Throughout this document, values are a machine-learned model's estimates of what the named functional would produce, not calculations or measurements. Some random noise has been added.

With estimated HSE06, the binding energy (positive if they attract) (between neutral defects) for a defect pair of Cl at a substitutional site and Cd at a substitutional site in diamond-cubic germanium is 2.0 eV.
Checked the estimated HSE06 interstitial-to-cluster binding energy for a cluster of three In substituted next to a vacancy in diamond cubic elemental silicon (Fd-3m, no. 227) after capturing vanadium at an interstitial site (remark: all defects neutral) and got about 1.39 eV.
[estimated HSE06] The binding energy (positive if they attract) (between neutral defects) for a defect pair of phosphorus at the silicon position and yttrium at the silicon position in zinc blende Si0.5Ge0.5 (F-43m, ordered mixed crystal) is 1.6 eV.
For the Be-B pair (Be_Ge–B_Ge) in diamond-cubic Ge (Fd3̄m), the pairing energy (positive means attraction) for neutral pair from neutral constituents at the estimated HSE06 level of theory is about -0.03 eV.
Here the binding energy E$_{b}$ (positive = bound) for neutral defects for the N-O pair (N$_{Si}$–O$_{Si}$) in zinc-blende Si$_{0.5}$Ge$_{0.5}$ (F$\bar{4}$3m, alloy in an ordered configuration) is given by estimated HSE06 as 1.2 eV.
Estimated pair binding energy (neutral pair from neutral constituents, positive means attraction) for a pair made of the chromium interstitial and carbon at the germanium position in zinc-blende SiGe (ordered alloy) (estimated HSE06): 0.4 eV.
Density functional theory with estimated HSE06 puts the binding energy (positive if they attract) (between neutral defects) for a pair made of a nickel substitutional on silicon and a vacancy on the germanium sublattice in zinc-blende SiGe (ordered alloy) at 1.3 eV.
In estimated HSE06, the overall cluster binding energy (all species neutral, positive when more stable than the fully separated parts) associated with a complex of one vacancy and four N on adjoining lattice sites in diamond cubic silicon (Fd-3m) is 10.3 eV.
With estimated HSE06, the interstitial trapping energy for the complex formed when an extra Sc atom between lattice sites joins a dopant-vacancy complex of composition Be2V in diamond cubic silicon (remark: all defects neutral) is 3.6 eV.
We consider F on Ge's site next to interstitial Ni in diamond-cubic Ge (Fd-3m), for which the estimated HSE06 association energy for neutral pair from neutral constituents (> 0 is attractive) is 2.0 eV.
[estimated HSE06] The attachment energy (one extra neutral interstitial joining a neutral cluster, positive if bound) for an interstitial Nb atom attached to a vacancy decorated with four N on adjacent substitutional sites in diamond cubic Si (Fd-3m) is about -0.4 eV.
If estimated HSE06 is used for interstitial Nb complexed with interstitial Na in diamond-cubic germanium, the resulting complex binding energy for neutral defects (positive if bound) is 0.95 eV.
What does estimated HSE06 give for the complex binding energy for neutral defects (energy cost of separating the pair) of a pair made of a rhenium-on-germanium substitution and a rhenium-on-germanium substitution in zinc-blende SiGe (ordered alloy structure)? 0.65 eV.
